Source of all values: a machine-learned model estimating the named method's output, not calculations or measurements. Some random noise has been added.

This section concerns the Cu interstitial located at the Si(001)/amorphous Zr0.6Tm0.4O1.54N0.17 boundary (remark: an idealized interface; a learned potential made the glass), whose segregation energy per dopant atom in estimated r2SCAN is -2.0 eV.
Estimated r2SCAN predicts the energy of segregation (dopant at the optimal interface site minus dopant in the semiconductor) for the Co_i defect in the interfacial region of ScIr2/SiGe(110) (remark: an idealized interface) to be -2.1 eV.
What does estimated r2SCAN give for the segregation energy per dopant atom of a single Zn atom replacing Si at the boundary between SiGe(001) and a film of Tl (hcp) (remark: an idealized interface)? -0.8 eV.
The estimated r2SCAN number for the segregation energy (final minus initial energy as the dopant leaves the semiconductor interior for the best interface site) of an extra Sc atom between lattice sites at the boundary between Si(001) and a film of ScGe (remark: an idealized interface) is -1.6 eV.
Using estimated r2SCAN, we find that the bulk-to-interface segregation energy for an extra Ni atom between lattice sites at the buried interface of VSi2-covered Ge(001) (remark: an idealized interface) is -2.11 eV.
Note on the Cd/Ge(001) heterointerface hosting one Ru atom in an interstitial position (remark: an idealized interface): bulk-to-interface transfer energy (dopant energy at the best interface site minus that in the semiconductor) with estimated r2SCAN is about -2.4 eV.
